compound & symmetry & system & theory & remark & E(0/+) - E_VBM [eV] \\
\hline
ZnGeAsP & Cc & substitutional Al on the Ge site (Al(Ge)) & ML-r²SCAN with HSE06 band edges & further charges may be stable & 0.0 \\
AgAsTeO6 & P-31c & substitutional Hg on the Ag site (Hg(Ag)) & ML-HSE06 hybrid DFT & further charges may be stable & 2.0 \\
Zr3MoN6 & Pnma & Te on N's site & ML-HSE06 hybrid DFT & further charges may be stable & 1.9 \\
ordered Sr0.5Ba0.5O & I41/amd & substitutional Cl on the O site (Cl(O)) & ML-HSE06 hybrid DFT & further charges may be stable & 3.9 \\
CsSnO(AsO4) & C2/c & substitutional Br on the O site (Br(O)) & ML-r²SCAN with HSE06 band edges & further charges may be stable & 3.4 \\
Bi3InO6 (bismuth indium oxide) & R-3 & substitutional Cl on the O site (Cl(O)) & ML-HSE06 hybrid DFT & further charges may be stable & 2.8 \\
Cs9Ba6CaU3Se19 & C2/m & Ca self-interstitial (Ca(i)) & ML-HSE06 hybrid DFT & further charges may be stable & 2.0 \\
MgHfN2 (magnesium hafnium nitride) & I41/amd & substitutional Al on the Mg site (Al(Mg)) & ML-r²SCAN with HSE06 band edges & further charges may be stable & 1.8 \\
CaO & F-43m & interstitial Ca & ML-r²SCAN with HSE06 band edges & further charges may be stable & 4.8 \\
Sn3(PO4)2 & R-3m & interstitial O & ML-HSE06 hybrid DFT & further charges may be stable & 0.8 \\
Zn2Sn2AsP3 & C2 & Sn vacancy & ML-r²SCAN with HSE06 band edges & further charges may be stable & 0.2 \\
Zn7P10 (zinc phosphide) & Fdd2 & substitutional C on the P site (C(P)) & ML-r²SCAN with HSE06 band edges & further charges may be stable & 0.4 \\
Ag2WS4 (silver tungsten sulfide) & P-42m & H interstitial (H(i)) & ML-r²SCAN+rVV10 with HSE06 band edges & further charges may be stable & 1.0 \\
CdS (cadmium sulfide) & Fm-3m & substitutional In on the Cd site (In(Cd)) & ML-r²SCAN with HSE06 band edges & further charges may be stable & 1.2 \\
Ba2TiO4 (barium titanium oxide) & P21/c & substitutional C on the O site (C(O)) & ML-r²SCAN with HSE06 band edges & further charges may be stable & 3.2 \\
ordered Hg0.5Cd0.5O & R-3m & substitutional Ag on the Cd site (Ag(Cd)) & ML-HSE06 hybrid DFT & further charges may be stable & 0.2 \\
Ca5Sn2N6 (calcium tin nitride) & C2/m & Sn self-interstitial (Sn(i)) & ML-DD-RSH-CAM & further charges may be stable & 2.2 \\
Sn3TiO8 (tin titanium oxide) & I-42m & substitutional Cl on the O site (Cl(O)) & ML-r²SCAN with HSE06 band edges & further charges may be stable & 3.6 \\
Ba2Sc3Mn2O6F5 & I212121 & substitutional N on the O site (N(O)) & ML-r²SCAN with HSE06 band edges & further charges may be stable & 0.7 \\
ScVO4 (scandium vanadium oxide) & Cmcm & substitutional F on the O site (F(O)) & ML-HSE06 hybrid DFT & further charges may be stable & 3.1 \\
Sr2NbN3 (strontium niobium nitride) & C2/c & N self-interstitial (N(i)) & ML-HSE06 hybrid DFT & further charges may be stable & 1.1 \\
Se & P3121 & Li interstitial (Li(i)) & ML-r²SCAN+rVV10 with HSE06 band edges & further charges may be stable & 1.3 \\
Ge(SO3)2 & P21/c & F on O's site & ML-DD-RSH-CAM & further charges may be stable & 3.7 \\
ScWN3 & P21/m & interstitial H & ML-HSE06 hybrid DFT & further charges may be stable & 2.4 \\